tetragonal Zr2SiSb3 in P-4m2; ML-r²SCAN; formation energy -0.63 eV/atom
triclinic Mn7GeMo16O56 in P1, (100) facet; ML-r²SCAN; specific surface energy 0.41 J/m^2
Ag3ScF6 in P42/mcm; ML-r²SCAN; r2SCAN-calculated ε_inf 2.87
Ni38TeO40 in Cm, Ni vacancy, in the growth that favours it most; ML-r²SCAN with HSE06 band edges (remark: further charges may be stable); defect formation enthalpy with the Fermi energy at midgap -0.15 eV
orthorhombic SrGe in Cmcm; ML-r²SCAN+rVV10; K_0 43.7 GPa
amorphous Al-Si-La-O-N (cation ratio Al:Si:La = 53:39:8, N/(N+O) = 0.12); ML-r²SCAN (remark: a learned potential made the glass); predicted band gap including tail states 3.56 eV
cubic Ga7Sn in Fm-3m, (311) facet; an ML model of the study of adsorption in HSE06+D4 (starting from r²SCAN's structures); E_ads(S) from HSE06+D4 -0.81 eV
trigonal Mn2Cu4Ga9 in P-3m1; ML-r²SCAN; modulus of elasticity in shear 45.0 GPa